Surrogate-model predictions for materials that may not exist (not first-principles results)

ML-RPBE gives a (110)-oriented CdTi$_{4}$S$_{8}$ surface [No. 216] a DFT-RPBE adsorption energy E$_{ads}$ of O of -0.10 eV.

ML-HSE06 predicts that Ba2Mg2Bi3 [C2/m] has an estimated band-gap energy of 0.49 eV.

ML-RPBE gives a (110)-oriented CeThSiN surface [No. 123] an adsorption energy of CH$_{3}$ calculated with the RPBE functional of 0.43 eV.

ML-HSE06 predicts that CoTi$_{7}$O$_{16}$ [No. 189] has an estimated band-gap energy of 2.15 eV.

ML-r²SCAN+U predicts that TlCu4O8 [Cm] has a hole mass of 4.9 m₀.

ML-r²SCAN+rVV10 predicts that C$_{16}$H$_{15}$BrN$_{2}$O [No. 2] has an electron band mass of 6.5 m₀.

ML-evGW0 gives Zn2HgGe2As8 [P-1] an estimated band-gap energy of 0.86 eV.

ML-r²SCAN+rVV10 gives Pm-3m RuAl(110) on Fm-3m SnF3(110), fit 2 (remark: this method failed a lab check) an ideal work of separation of 1.03 J/m^2.

ML-r2SCAN predicts that Si-Y-Ta-O glass (cation ratio Si:Y:Ta = 83:12:5) (remark: a learned potential made the glass) has an estimated band gap including tail states of 4.57 eV.

ML-r²SCAN with HSE06's shift predicts that amorphous Al56Si39B5 oxynitride with 50% N (remark: a learned potential made the glass; this method failed a lab check) has an estimated optical band gap (Tauc) of 4.89 eV.

ML-r2SCAN gives the (110) surface of Ti2GeSi3 [C2221] a work function Φ of 4.25 eV.

ML-r2SCAN predicts that BaGe(SO$_{4}$)$_{2}$ [No. 166] has a high-frequency dielectric constant ε$_{∞}$ of 3.03.